Learned estimates of DFT results.

[ML-DFT (r2SCAN)] scandium niobium oxide ScNb₃O₆ (space group R3̄, No. 148), (112̄0) facet: adsorption energy of O by r2SCAN = -1.06 eV
[ML-RPBE] Ir2Zn5 (space group I4/m), (110) surface: adsorption energy of H by RPBE = -0.30 eV
[ML-RPBE] HfWCr (space group P4/nmm), (001) surface: adsorption energy of CH3 by RPBE = 0.15 eV
[ML-BEEF-vdW, on RPBE's structures] La8Al3In4Sn (space group Amm2), (010) surface: adsorption energy of CO by BEEF-vdW = -1.56 eV
[ML-RPBE] palladium germanide PdGe (space group R3̄m, No. 166), (011̄2) facet: adsorption energy of N by RPBE = 1.38 eV
[ML-DFT (r2SCAN)] titanium manganese oxide TiMnO₄ (space group Cmmm, No. 65), (010) facet: adsorption energy of CH3 by r2SCAN = -0.14 eV
[an ML model of the study of adsorption in HSE06+D4 (starting from r2SCAN's structures)] Be2Sb2O7 (space group P-1), (010) surface: adsorption energy of H2O by HSE06+D4 = -1.32 eV
[ML-RPBE] Ga8Pt (space group I4/mmm), (110) surface: adsorption energy of O by RPBE = 0.14 eV
[ML-DFT (r2SCAN)] yttrium platinum silicide YPtSi (space group Pnma, No. 62), (101) facet: adsorption energy of CH3 by r2SCAN = 0.24 eV
[ML-DFT (r2SCAN)] chromium nickel indium telluride CrNi₄In₄Te (space group P3m1, No. 156), (0001) facet: adsorption energy of C by r2SCAN = 3.51 eV
[an ML model of the study of adsorption in HSE06 (starting from r2SCAN's structures)] Ti₉C₂Sb₄ (space group P3̄c1, No. 165), (101̄2) facet: adsorption energy of N by HSE06 = -2.66 eV
[ML-DFT (r2SCAN)] In2TeSe2 (space group R3m), (10-14) surface: adsorption energy of H2O by r2SCAN = -0.75 eV
[ML-DFT (r2SCAN)] ordered Ga₀.₂₅Al₀.₇₅As (space group P4̄3m, No. 215), (100) facet: adsorption energy of H by r2SCAN = 0.51 eV
[an ML model of the study of adsorption in HSE06+D4 (starting from r2SCAN's structures)] CaNiCu2 (space group R-3m), (11-20) surface: adsorption energy of N by HSE06+D4 = -0.59 eV
[an ML model of the study of adsorption in HSE06+D4 (starting from r2SCAN's structures)] calcium yttrium antimonide CaY₅Sb₆ (space group C2/m, No. 12), (131) facet: adsorption energy of CO by HSE06+D4 = -0.83 eV
[an ML model of the study of adsorption in HSE06+D4 (starting from r2SCAN+rVV10's structures)] Cs₉GaSi₂Te₆Se₃ (space group P3, No. 143), (21̄1̄1) facet: adsorption energy of CO by HSE06+D4 = -0.37 eV
[ML-RPBE] Ni4Ru3 (space group I4/mmm), (1112) surface: adsorption energy of CH3 by RPBE = 0.61 eV
[ML-DFT (r2SCAN)] Zr4GaN2 (space group Cmcm), (130) surface: adsorption energy of H by r2SCAN = -1.45 eV
[ML-RPBE] calcium rhodium selenide CaRhSe₃ (space group Cmcm, No. 63), (011) facet: adsorption energy of S by RPBE = -0.14 eV
[ML-RPBE] Ba2RuIr5B2 (space group P4/mbm), (110) surface: adsorption energy of S by RPBE = -2.36 eV
[ML-RPBE] cadmium zinc sulfide CdZn₂S₃ (space group Cc, No. 9), (010) facet: adsorption energy of N by RPBE = 2.56 eV
[an ML model of the study of adsorption in HSE06 (starting from r2SCAN's structures)] magnesium nickel chloride MgNi₃Cl₈ (space group R3m, No. 160), (101̄1) facet: adsorption energy of O by HSE06 = 2.86 eV
[ML-RPBE] ordered Sc₀.₅Ga₀.₅N (space group F4̄3m, No. 216), (110) facet: adsorption energy of OH by RPBE = -0.21 eV
[ML-RPBE] scandium zirconium vanadium nitride ScZr₂V₃N₃ (space group Pmmn, No. 59), (001) facet: adsorption energy of N by RPBE = 0.32 eV
[an ML model of the study of adsorption in HSE06 (starting from r2SCAN's structures)] yttrium iridium oxide YIr₂O₆ (space group C2/m, No. 12), (312̄) facet: adsorption energy of F by HSE06 = -0.17 eV
[an ML model of the study of adsorption in HSE06+D4 (starting from r2SCAN's structures)] Cu, (110) facet: adsorption energy of H by HSE06+D4 = -0.30 eV
[ML-RPBE] Mn-Ni-Sn compound Mn₁₃Ni₁₆Sn₇ (space group P6̄m2, No. 187), (112̄2) facet: adsorption energy of H by RPBE = -0.57 eV
[ML-RPBE] Sr3MgBe2O6 (space group P-1), (11-2) surface: adsorption energy of CO by RPBE = -0.46 eV
[ML-RPBE] potassium niobium oxide KNbO₃ (space group Pm3̄m, No. 221), (100) facet: adsorption energy of OH by RPBE = 1.57 eV
[ML-DFT (r2SCAN)] FeRh6Ir5 (space group Immm), (121) surface: adsorption energy of N by r2SCAN = -0.72 eV
[an ML model of the study of adsorption in HSE06+D4 (starting from r2SCAN's structures)] TlNi6S8 (space group R-3), (10-11) surface: adsorption energy of O by HSE06+D4 = 1.67 eV
[ML-DFT (r2SCAN)] hafnium niobium nitride Hf₂NbN₃ (space group I4/mmm, No. 139), (001) facet: adsorption energy of O by r2SCAN = -1.00 eV